Estimated by a model fitted to DFT

polar orthorhombic HfO2, Be_Hf-Li_i complex
functional: surrogate HSE06
remark: shallow levels aren't counted
+1/-1 level, VBM-referenced: 1.19 eV